Values estimated by a neural network for possibly hypothetical materials:

According to ML-r2SCAN+rVV10, Ni(111)/1L HfSe2 has an unrelaxed W_sep of 1.13 J/m².
According to ML-DFT (r2SCAN), tetragonal Si2BiCl(001) surface (#129) has a workfunction of 4.72 eV.
According to ML-r2SCAN+rVV10 with HSE06 band edges, Zr(0001) deposited on Ge(100) (remark: this method failed a lab check) has a Schottky barrier Φ_n of 0.57 eV.
According to ML-r2SCAN+rVV10, amorphous Se-Sb-Ge-Hf (19 at.% Sb, 17 at.% Ge and 13 at.% Hf, balance Se) (remark: a learned potential made the glass) has an elastic modulus (E) of 29.1 GPa.
According to ML-DFT (r2SCAN), tetragonal Nb4V8Sb15Ir15 (#82) has a predicted electronic band gap of 0.54 eV.
According to ML-DFT (r2SCAN), WNi4 on Si(110) has an interface energy of -0.56 J/m².
According to ML-DFT (r2SCAN), hexagonal Rb3EuSi2O7(0001) surface (#194) has an ionization energy of 3.45 eV.
At the ML-DFT (r2SCAN) level, monoclinic Al4Sb2Se9 (#11) shows a K_0 of 18.5 GPa.
At the ML-r2SCAN+rVV10 level, the AlBr3 bilayer (remark: this method failed a lab check) shows a work of adhesion of 0.166 J/m².
According to ML-rev-vdW-DF2, tetragonal Th5PSe4 (#115) has an E_form of -1.60 eV atom⁻¹.
At the ML-HSE06+SOC level, the interface of InGaAs (In content 68.75%) with Al0.25Ga0.75As0.6875Sb0.3125 grown on InP(001) (remark: this method failed a lab check) shows a hole barrier from the first layer into the second layer of -0.17 eV.
At the ML-hybrid DFT (HSE06) level, rhombohedral H35C15I2Br3N10 (#146) shows a predicted electronic band gap of 4.47 eV.
According to ML-r2SCAN+rVV10 with HSE06 band edges, CaMg2As2(0001) with a Ba2ZrS4(110) overlayer has a hole barrier from the film into the substrate of -1.50 eV.
At the ML-r2SCAN+rVV10 with HSE06 band edges level, Cmc21 K2S3(110) on R-3m CuAlO2(01-12) shows a hole barrier from the film into the substrate of 0.48 eV.
According to ML-r2SCAN+rVV10 with HSE06 band edges, Hf(0001)/1L ZrS2 (remark: this method failed a lab check) has a Schottky barrier Φ_n of 0.61 eV.
According to ML-DFT (r2SCAN), hexagonal Ca4Ni6Si23 (#194) has a plasma frequency of 3.07 eV.
At the ML-r2SCAN+rVV10 level, triclinic B6H24Cl6N3Ir (#2) shows a m_e* of 4.0 m0.
According to ML-r2SCAN+rVV10 with HSE06 band edges, Fm-3m Pt(111) on P3221 CaIr2P2(0001) (remark: this method failed a lab check) has a Schottky barrier Φ_n of 0.48 eV.
According to ML-PBE0, monoclinic CsNa5Pb3O6 (#11) has an E_form of -1.28 eV atom⁻¹.
At the ML-r2SCAN+rVV10 level, Ga2AsP(100) [zincblende (110)] deposited on ScNi2(111), coincidence cell 2 (remark: this method failed a lab check) shows an interfacial work of separation of 2.85 J/m².
According to ML-DFT (r2SCAN), orthorhombic Sr4Zn3Ge (#25) has a K_0 of 29.3 GPa.
According to ML-DFT (r2SCAN), Si at infinite dilution in ω-Hf has an enthalpy of solution from the pure element of -0.58 eV.
At the ML-r2SCAN+U and HSE06 level, triclinic Sr2YRuO6 (#2) shows a static ε_r of 22.8.
According to ML-DFT (r2SCAN), Mg in Cu at 700 K has a grain boundary segregation free energy of -0.45 eV.